Machine-learning estimates, not calculations

1. C-type scandia, interstitial hydrogen adjacent to phosphorus on the oxygen site: ML-estimated HSE06 complex binding energy (neutral pair from neutral constituents, > 0 is attractive) 4.25 eV
2. HfZrO4 [Pc], Re on Hf's site next to a vacancy of O, an ordered alloy: ML-HSE06 complex binding energy (neutral pair from neutral constituents, > 0 is attractive) 0.82 eV